Estimates from a network trained on simulations for known or invented materials (not simulated directly)

Formula  Space group  System  Theory  Remark  Ionisation energy [eV]
BiLuS3(11-26) surface  R3c, #161  from the bulk band edges  ML-HSE06  -  6.23
CsTmCdTe3  Cmcm  (001) surface, from the bulk band edges  ML-HSE06  4f levels left out  4.68
Al6Ge4O17(001) surface  P2/c, #13  from the bulk band edges  ML-HSE06  -  9.00
P14H9CuPaO5  P21  (10-1) surface, from the bulk band edges  ML-r2SCAN+rVV10  -  4.99
BaTeS3  Pnma  (011) surface, from the bulk band edges  ML-HSE06  -  5.40
KRb3Ba4Nb4O16  P-1  (010) surface, from the bulk band edges  ML-HSE06  -  5.09
ZrPuF7(30-2) surface  P2_1, #4  from the bulk band edges  ML-r2SCAN+U  -  6.20
AlBr3  R-3c  (01-12) surface, from the bulk band edges  ML-HSE06  -  8.19
Mn2MgP12(10-1) surface  C2/c, #15  from the bulk band edges  ML-r2SCAN  -  5.24
Ca3Ga2As4  C2/c  (110) surface, from the bulk band edges  ML-HSE06  -  3.75
VCu3Se4(100) surface  P-43m, #215  from the bulk band edges  ML-r2SCAN+rVV10  -  4.47
Ba12Sr3GaAs13  C2  (100) surface, from the bulk band edges  ML-HSE06  -  2.96
Mg2Te3O8  C2/c  (001) surface, from the bulk band edges  ML-HSE06  -  6.55
Ag2SnGeS4  I-42m  (001) surface, from the bulk band edges  ML-HSE06  -  5.42
Co2BiWO6  P21/c  (010) surface, from the bulk band edges  ML-HSE06  -  5.98
Al2TeS2(110) surface  I4_1md, #109  from the bulk band edges  ML-r2SCAN+rVV10  -  5.77
Ta4SnO11(0001) surface  R32, #155  from the bulk band edges  ML-HSE06  -  7.17
CrBiB2O6(10-2) surface  P-1, #2  from the bulk band edges  ML-HSE06  -  6.62
BaCu(TaO4)F  P212121  (100) surface, from the bulk band edges  ML-HSE06  -  7.05
PbBaSi2O6(001) surface  P2_1, #4  from the bulk band edges  ML-HSE06  -  5.68
Bi2Ag2Te3S(001) surface  C2, #5  from the bulk band edges  ML-HSE06  -  5.12
BiTlO3(114) surface  I-4m2, #119  from the bulk band edges  ML-HSE06  -  6.05
SiO2(001) surface  P2_1/c, #14  from the bulk band edges  ML-HSE06  -  10.44
SnNi3O5(21-31) surface  P-31m, #162  from the bulk band edges  ML-HSE06  -  6.51
CuScS2(001) surface  Pnma, #62  from the bulk band edges  ML-HSE06  -  6.16
BiLaK2S4(100) surface  P2/m, #10  from the bulk band edges  ML-r2SCAN  -  4.67
Cu3KTe2(001) surface  C2/m, #12  from the bulk band edges  ML-r2SCAN  -  2.12
WNiCa2O6(110) surface  C2/m, #12  from the bulk band edges  ML-r2SCAN  -  4.96
NbTiF6(114) surface  I4/mmm, #139  from the bulk band edges  ML-HSE06  -  5.19
Zn2ScTi2TaO10  Pmmn  (110) surface, from the bulk band edges  ML-HSE06  -  7.68
CaAlAsO  P21  (001) surface, from the bulk band edges  ML-r2SCAN  -  4.43
VScSr2O6(21-1) surface  C2/c, #15  from the bulk band edges  ML-HSE06  -  7.15